# Output of a DFT surrogate (not first-principles results)

B28H16N10NiS4 in I41/a by ML-r2SCAN+rVV10 shifted to the HSE06 gap => ideal solar cell efficiency η (thickness L = 0.5 μm, direct absorption) 2.1 %